# Approximate values from a learned model for known or invented materials (not calculations)

1. P63/mmc Cr2AlC(10-10) on Pmc21 InGaN2(010) [wurtzite (10-10)]: ML-r2SCAN+rVV10 with HSE06 band edges (remark: this method failed a lab check) Schottky barrier Φn -0.05 eV